ML-r2SCAN predicts that NbZn3/AlAs(001) has an interfacial energy per unit area (γ_int) of 1.1 J/m^2.
ML-r2SCAN+rVV10 with HSE06 band edges predicts that a SrGeO3(10-1) (C2/c)/Sr3V2O8(0001) (R-3m) stack has a valence band lineup (SrGeO3 measured from Sr3V2O8) of -0.9 eV.
ML-r2SCAN gives a (1 0 1)-oriented surface of HgZn3C4O12 in P-1, no. 2 (from the bulk band edges) an E_vac − E_VBM of 7.1 eV.
ML-r2SCAN+rVV10 gives a film of PbSe(111) (Fm-3m) on NdMg2(100) (Fd-3m) (remark: this method failed a lab check) a W_sep of 1.9 J/m^2.
ML-r2SCAN+rVV10 predicts that amorphous Al0.83Zr0.17O1.585 (remark: a learned potential made the glass) has a ΔE_form of -3.3 eV/atom.
ML-r2SCAN with HSE06 band edges gives CrB/diamond(001) (remark: this method failed a lab check) an n-type Schottky barrier height of 4.3 eV.
ML-r2SCAN, quasi-harmonic to first order predicts that BTi4C5 in Immm, no. 71 has a r²SCAN orientation-averaged coefficient of linear thermal expansion at room temperature of 6 ×10⁻⁶ K⁻¹.
ML-r2SCAN with HSE06 band edges gives Fe3Pt/N-terminated diamond(001) (remark: this method failed a lab check) an n-type Schottky barrier height of 3.2 eV.
ML-r2SCAN+rVV10 gives amorphous Bi0.81Te0.14Nb0.05O1.62 (remark: a learned potential made the glass) a gravimetric density of 7.8 g/cm3.
ML-r2SCAN predicts that WBi12O20 in I23, no. 197 has a formation energy from the elements of -1.4 eV/atom.
ML-r2SCAN gives BiNb2P3N14 in P21/c, no. 14 an effective mass of electrons of 2.4 m_0.
an ML model of a dielectric-dependent hybrid + spin-orbit coupling predicts that a KTaxNb1−xO3 (x = 0.5)/BaHfxGe1−xO3 (x = 0.75) heterostructure on a (001) SrHf0.5Ti0.5O3 substrate (remark: this method failed a lab check) has a valence band lineup (KTa0.5Nb0.5O3 measured from BaHf0.75Ge0.25O3) of 0.2 eV.
ML-r2SCAN predicts that CaAl2/4H-SiC(0001) has an interfacial energy per unit area (γ_int) of 1.5 J/m^2.
ML-r2SCAN gives ordered Cd0.75Zn0.25O in P-43m, no. 215 a formation energy from the elements of -1.3 eV/atom.
ML-RPBE predicts that the (203) surface of TaNb3ZnSi16Ni3 in Pnma has a surface energy σ of 1.3 J/m^2.
ML-r2SCAN with HSE06's shift gives amorphous Cu57Mg39Nb4 oxide (remark: a learned potential made the glass; this method failed a lab check) an estimated Tauc band gap of 3.5 eV.
ML-r2SCAN+rVV10 predicts that a Nb(110) contact to antimonene monolayer has an unrelaxed separation energy per unit area of 1.8 J/m^2.
ML-r2SCAN gives a neutral N vacancy in Ti6Ga2N in P-3m1 (N-rich) an E_form of 4.4 eV.
ML-r2SCAN gives a (1 2 1)-oriented surface of RuPd3La2 in Pnma, no. 62 a work function φ of 3.3 eV.
ML-r2SCAN+rVV10 with HSE06 band edges gives a WSe2(0001) (P63/mmc)/SrSi6N8(100) (Imm2) stack, lattice match 2 a valence band lineup (WSe2 measured from SrSi6N8) of 2.0 eV.
ML-r2SCAN+rVV10 predicts that amorphous Ta0.53Ti0.24Ge0.13Nb0.1O2.315 (remark: a learned potential made the glass) has a Young's modulus of elasticity of 89 GPa.
ML-r2SCAN+rVV10 gives Sr2(CN2)Cl2 in C2/m a formation energy from the elements of -1.9 eV/atom.
ML-r2SCAN gives amorphous Hf0.77Ti0.13Sr0.1O1.9 (remark: a learned potential made the glass) a static k value of 19.
ML-r2SCAN predicts that AgLi5Se3 in C2/c, no. 15 has an estimated E_gap of 2.4 eV.